ML-HSE06 + SOC predicts that Zn₀.₈₁₂₅Cd₀.₁₈₇₅Se/Zn₀.₃₁₂₅Mg₀.₆₈₇₅S on ZnSe(001) (remark: this method failed a lab check) has a hole barrier from the first layer into the second of 1.31 eV.

ML-HSE06 + SOC gives In₀.₁₈₇₅Al₀.₃₁₂₅Ga₀.₅N/Al₀.₇₅Ga₀.₂₅N on GaN(0001) (remark: this method failed a lab check) a hole barrier from the first layer into the second of 0.41 eV.

ML-HSE06 + SOC gives In₀.₁₂₅Al₀.₈₇₅N/In₀.₃₁₂₅Al₀.₁₈₇₅Ga₀.₅N on Al₀.₀₆₂₅Ga₀.₉₃₇₅N(0001) (remark: this method failed a lab check) a hole barrier from the first layer into the second of -0.65 eV.

ML-HSE06 + SOC predicts that Al₀.₁₂₅Ga₀.₈₇₅As/In₀.₃₁₂₅Al₀.₆₈₇₅As₀.₄₃₇₅P₀.₅₆₂₅ on AlAs(001) (remark: this method failed a lab check) has a hole barrier from the first layer into the second of 0.53 eV.

ML-HSE06 + SOC gives In₀.₃₁₂₅Al₀.₆₈₇₅P/In₀.₁₂₅Ga₀.₈₇₅As₀.₆₈₇₅Sb₀.₃₁₂₅ on Al₀.₆₂₅Ga₀.₃₇₅P(001) (remark: this method failed a lab check) a hole barrier from the first layer into the second of -1.49 eV.

ML-HSE06 + SOC predicts that Zn₀.₃₇₅Cd₀.₆₂₅Se/In₀.₁₂₅Al₀.₈₇₅Sb on Zn₀.₆₂₅Cd₀.₃₇₅Se(001) (remark: this method failed a lab check) has a hole barrier from the first layer into the second of -1.49 eV.

ML-HSE06 + SOC gives In₀.₉₃₇₅Al₀.₀₆₂₅As₀.₈₇₅Sb₀.₁₂₅/In₀.₅Al₀.₄₃₇₅Ga₀.₀₆₂₅As₀.₈₇₅Sb₀.₁₂₅ on InP(001) (remark: this method failed a lab check) a hole barrier from the first layer into the second of 0.32 eV.

ML-HSE06 + SOC gives In0.0625Al0.625Ga0.3125N/Mg0.375Zn0.625O on Mg0.0625Zn0.9375O(0001) (remark: this method failed a lab check) a hole barrier from the first layer into the second of 0.01 eV.

ML-HSE06 + SOC predicts that AlP0.6875Sb0.3125/Si0.375Ge0.625 on InP(001) (remark: this method failed a lab check) has a hole barrier from the first layer into the second of -0.60 eV.

ML-HSE06 + SOC gives Cd₀.₁₈₇₅Mg₀.₈₁₂₅Te/Hg₀.₃₁₂₅Cd₀.₆₈₇₅S₀.₀₆₂₅Te₀.₉₃₇₅ on CdTe(001) (remark: this method failed a lab check) a hole barrier from the first layer into the second of -0.65 eV.

ML-HSE06 + SOC predicts that AlAs0.9375P0.0625/In0.25Ga0.75As0.8125P0.1875 on AlAs0.5625Sb0.4375(001) (remark: this method failed a lab check) has a hole barrier from the first layer into the second of -0.48 eV.

ML-HSE06 + SOC predicts that Si₀.₄₀₆₂₅Ge₀.₅₉₃₇₅/Ge on Si(110) (remark: this method failed a lab check) has a hole barrier from the first layer into the second of -0.45 eV.

ML-HSE06 + SOC gives In₀.₆₈₇₅Ga₀.₃₁₂₅As/Al₀.₄₃₇₅Ga₀.₅₆₂₅P₀.₅₆₂₅Sb₀.₄₃₇₅ on InP(110) (remark: this method failed a lab check) a hole barrier from the first layer into the second of -0.03 eV.

ML-HSE06 + SOC predicts that Si/GaAs₀.₁₈₇₅Sb₀.₈₁₂₅ on GaAs₀.₉₃₇₅Sb₀.₀₆₂₅(001) (remark: this method failed a lab check) has a hole barrier from the first layer into the second of -0.93 eV.

ML-HSE06 + SOC predicts that In0.0625Ga0.9375P/Al0.25Ga0.75P on Zn0.3125Mg0.6875S(001) (remark: this method failed a lab check) has a hole barrier from the first layer into the second of 0.14 eV.

ML-HSE06 + SOC predicts that GaSb/In₀.₁₂₅Al₀.₈₇₅As₀.₂₅Sb₀.₇₅ on Al₀.₃₇₅Ga₀.₆₂₅Sb(001) (remark: this method failed a lab check) has a hole barrier from the first layer into the second of 0.49 eV.

ML-HSE06 + SOC gives ZnSe/GaAs₀.₈₁₂₅P₀.₀₆₂₅Sb₀.₁₂₅ on Al₀.₅Ga₀.₅P(001) (remark: this method failed a lab check) a hole barrier from the first layer into the second of -1.17 eV.

ML-HSE06 + SOC gives AlAs₀.₂₅Sb₀.₇₅/Cd₀.₃₇₅Mg₀.₆₂₅S₀.₁₂₅Se₀.₆₈₇₅Te₀.₁₈₇₅ on InP(001) (remark: this method failed a lab check) a hole barrier from the first layer into the second of 1.40 eV.

ML-HSE06 + SOC predicts that In₀.₆₈₇₅Al₀.₂₅Ga₀.₀₆₂₅P/In₀.₆₈₇₅Al₀.₃₁₂₅As on InP(001) (remark: this method failed a lab check) has a hole barrier from the first layer into the second of -0.36 eV.

ML-HSE06 + SOC predicts that In₀.₇₅Al₀.₂₅As₀.₂₅P₀.₇₅/Ge on GaAs(110) (remark: this method failed a lab check) has a hole barrier from the first layer into the second of -0.83 eV.

ML-HSE06 + SOC predicts that In0.25Ga0.75As/GaAs0.8125Sb0.1875 on Zn0.5Cd0.5Se(001) (remark: this method failed a lab check) has a hole barrier from the first layer into the second of -0.19 eV.

ML-HSE06 + SOC predicts that In₀.₁₈₇₅Ga₀.₈₁₂₅As/GaAs₀.₈₇₅Sb₀.₁₂₅ on GaAs(001) (remark: this method failed a lab check) has a hole barrier from the first layer into the second of -0.14 eV.

ML-HSE06 + SOC gives GaP₀.₄₃₇₅Sb₀.₅₆₂₅/CdS₀.₉₃₇₅Se₀.₀₆₂₅ on InAs₀.₄₃₇₅P₀.₅₆₂₅(110) (remark: this method failed a lab check) a hole barrier from the first layer into the second of 1.68 eV.

ML-HSE06 + SOC gives Si₀.₅₉₃₇₅Ge₀.₄₀₆₂₅/Si₀.₀₉₃₇₅Ge₀.₉₀₆₂₅ on Si(110) (remark: this method failed a lab check) a hole barrier from the first layer into the second of -0.54 eV.

ML-HSE06 + SOC predicts that Zn₀.₁₂₅Mg₀.₈₇₅S₀.₃₁₂₅Se₀.₆₈₇₅/In₀.₅Ga₀.₅As₀.₈₁₂₅P₀.₁₈₇₅ on GaSb(001) (remark: this method failed a lab check) has a hole barrier from the first layer into the second of -1.66 eV.

ML-HSE06 + SOC predicts that Al0.625Ga0.375Sb/In0.4375Ga0.5625As0.125Sb0.875 on GaSb(001) (remark: this method failed a lab check) has a hole barrier from the first layer into the second of -0.32 eV.

ML-HSE06 + SOC predicts that In₀.₉₃₇₅Ga₀.₀₆₂₅As/In₀.₆₈₇₅Ga₀.₃₁₂₅As on InP(001) (remark: this method failed a lab check) has a hole barrier from the first layer into the second of 0.08 eV.

ML-HSE06 + SOC predicts that Si₀.₉₆₈₇₅Ge₀.₀₃₁₂₅/In₀.₂₅Al₀.₇₅As on Si(001) (remark: this method failed a lab check) has a hole barrier from the first layer into the second of -0.18 eV.

ML-HSE06 + SOC predicts that In0.5Al0.5As0.625Sb0.375/In0.125Ga0.875Sb on InP(001) (remark: this method failed a lab check) has a hole barrier from the first layer into the second of -0.69 eV.

ML-HSE06 + SOC predicts that Ge/Al0.125Ga0.875P on Si0.5Ge0.5(001) (remark: this method failed a lab check) has a hole barrier from the first layer into the second of 1.08 eV.

ML-HSE06 + SOC predicts that Al0.125Ga0.875As0.5625P0.4375/AlAs0.4375P0.5625 on Ge(001) (remark: this method failed a lab check) has a hole barrier from the first layer into the second of 0.56 eV.

ML-HSE06 + SOC predicts that GaAs₀.₉₃₇₅P₀.₀₆₂₅/GaAs₀.₅Sb₀.₅ on AlP(110) (remark: this method failed a lab check) has a hole barrier from the first layer into the second of -0.73 eV.